Compound & Symmetry & System & Theory & Remark & Defect formation energy at mid-gap [eV] \\
\hline
YPS & Pnma & P vacancy, in the growth that favours it most & ML-r²SCAN with HSE06 band edges & further charges may be stable & 1.36 \\
La2O3 & Pnma & O vacancy, in the growth that favours it most & ML-r²SCAN with HSE06 band edges & further charges may be stable & -2.56 \\